A fitted model's guesses for known or invented materials (not calculations).

[ML-r2SCAN+rVV10] Ni2IrTe6 [P-31m]: formation enthalpy = -0.26 eV/atom
[ML-r²SCAN] Cs4Ti3O7(O2) [P-1]: formation enthalpy = -2.61 eV/atom
[ML-r²SCAN] Zn3SnO5 [P-1]: formation enthalpy = -1.66 eV/atom
[ML-r²SCAN] Rb6PtSn2 [R-3m]: formation enthalpy = -0.20 eV/atom
[ML-r2SCAN+rVV10] C12H36GaI3Sn6S6 [R-3]: formation enthalpy = -0.26 eV/atom
[ML-r²SCAN] Ni6CuGa [P4/mmm]: formation enthalpy = -0.10 eV/atom
[ML-r²SCAN] MnFe2NiAl4 [R-3m]: formation enthalpy = -0.34 eV/atom
[ML-r2SCANh] ZnInPTe [Pmn21]: formation enthalpy = -0.50 eV/atom